Rough figures, taken from calculations and perturbed at random.

Approximate r²SCAN+rVV10 with HSE06 band edges valence offset (film less substrate) for P4₂/mnm MnO₂(100) on a P3̄m1 MgAl₂C₂(0001) substrate: -1.2 eV.
The value we adopt for the approximate DFT-HSE06 conduction band offset (Ge less Si) of the Ge-on-Si(111) heterointerface is 0.53 eV.
For C on Al's site next to a vacancy of O in α-Al2O3 (R-3c) (remark: C_Al–v_O(-2) can rearrange into a lower defect; C_Al–v_O can rearrange into a lower defect; the host may rearrange around C_Al(-2)), the approximate DFT-HSE06 binding energy (positive if they attract) (C_Al(-2) + v_O(0) → C_Al–v_O(-2)) is about 2.37 eV.
For the top of the highest hop in which the guest moves for vacancy-mediated S diffusion on the O sublattice in wurtzite beryllium monoxide (P6₃mc, #186, doubly positive), the approximate DFT-r2SCAN value is 0.9 eV.
For reference, the approximate r²SCAN+rVV10 work of separation for P63/mmc Ti2AlC(0001) on I4/mcm AgAuF4(110) (remark: this method failed a lab check: work of separation) is 7.4 J/m².
Our approximate PBE0 estimate of the binding energy (positive if they attract) (Al_Zr(0) + Sc_Hf(0) → Al_Zr–Sc_Hf(0)) for a defect pair of substitutional Al on the Zr site and substitutional Sc on the Hf site in hafnium zirconate (Pc, #7, ordered alloy) (remark: the host may rearrange around Al_Zr–Sc_Hf(0); Al_Zr–Sc_Hf can rearrange into a lower defect) is 0.89 eV.
